Within ML-r2SCAN with HSE06 band edges, a Co contact on Si(111) (remark: this method failed a lab check) is found to have an electron barrier of 0.60 eV. Within ML-r2SCAN with HSE06 band edges, a ZrB2 contact on β-Ga2O3(001) (remark: this method failed a lab check) is found to have an electron barrier of 0.15 eV.